## CaMnTi(SO4)3 in Cc
ML-r2SCAN+U results
m_h*: 18.3 mₑ

## Al7 Ba4 In1 Ir12 in P222_1
ML-r²SCAN results
elastic shear modulus: 58 GPa

## ordered InAs0.875P0.125 in F-43m, Mn interstitial
ML-r2SCAN+rVV10 with HSE06 band edges results
remark: further charges may be stable
charge-state transition level (0/+) referenced to the VBM: 0.40 eV

## Mn3 Np1 O6 in P1
ML-r2SCAN+U results
m_h*: 3.8 mₑ

## Cd1 Cu2 Se3 Si1 Te1 in Cm, Mn atom occupying a Cu lattice site
ML-HSE06 results
remark: further charges may be stable
charge-state transition level (0/+) referenced to the VBM: 1.29 eV

## Sr6CuAg5 in Cmmm
ML-r²SCAN results
ΔE_f: -0.17 eV/atom

## Au3 Cu1 Si6 Ti4 in Amm2
ML-r²SCAN results
predicted bandgap energy: 0.00 eV

## In16 O40 Sn1 Sr15 in P1
ML-r²SCAN results
ΔE_f: -2.32 eV/atom

## melt-quenched amorphous Hf0.74Lu0.26O1.87
ML-r2SCAN+rVV10 results
remark: a learned potential made the glass
energy of formation from the elements: -3.76 eV/atom

## Ba1 F10 Sn2 in C2/c
ML-HSE06, on the structure from r2SCAN results
electronic contribution to the relative permittivity at the HSE06 level: 2.13

## Bi1 Lu2 S2 in I4/mmm, (116) face
ML-r²SCAN results
WF: 3.83 eV

## monolayer WSi2N4 contacted by ZrSiTe
ML-r2SCAN+rVV10 results
unrelaxed interfacial cleavage energy: 0.29 J/m²